Machine-learning estimates, not calculations

compound & symmetry & system & functional & remark & result \\
\hline
monoclinic HfO2 & - & Cu replacing a Hf atom next to a Cr interstitial & ML-HSE06 & shallow levels aren't counted & -2/-3 level, VBM-referenced 4.68 eV \\
hexagonal La2O3 & - & S on the O sublattice next to a single Fe atom replacing La & ML-HSE06 & - & fixed-charge binding energy for Fe_La(0) + S_O(+6) → Fe_La–S_O(+6) 1.41 eV \\
α-Al2O3 & R-3c & Se_O-Co_i pair & ML-predicted HSE06 & - & binding energy (positive if they attract) (Fermi level at mid-gap) 0.32 eV \\
SiGe, ordered as zinc blende (the real alloy is random) & - & Sc_Ge-Sr_Si pair & ML-estimated HSE06 & - & pair binding energy (Sc_Ge(-1) + Sr_Si(-1) → Sc_Ge–Sr_Si(-2)) 0.05 eV \\
zinc-blende ZnS & F-43m & substitutional Be on the Zn site with Sr occupying one Zn site as its nearest neighbour & surrogate HSE06 & - & neutral binding energy 0.3 eV \\
4H-SiC & - & nearest-neighbour pair of substitutional N on the C site and one Au atom in place of a host C atom & ML-predicted HSE06 & - & binding energy of the complex formed via Au_C(-2) + N_C(+1) → Au_C–N_C(-1) 1.31 eV \\
GeO2 & P42/mnm & interstitial Pd carrying total charge +1, rutile & ML-predicted r2SCAN & - & migration barrier 0.44 eV \\
rhombohedral perovskite LaAlO3 & - & Y_Al-Zr_Al pair & estimated HSE06 & shallow levels aren't counted & +2/+1 thermodynamic level (from VBM) 0.16 eV \\
monoclinic ZrO2 & - & iron atom at an interstitial site next to a hydrogen atom at an interstitial site & surrogate HSE06 & - & binding energy when E_F lies at the host's own trapped hole's level -0.43 eV \\
wurtzite AlN & - & Mn_Al-Na_Al complex & surrogate HSE06 & shallow levels aren't counted & +2/+1 level, VBM-referenced 0.23 eV \\
wurtzite GaN & - & Hf_Ga-Cu_i pair & ML-predicted HSE06 & - & binding energy, neutral complex from neutral partners 1.18 eV \\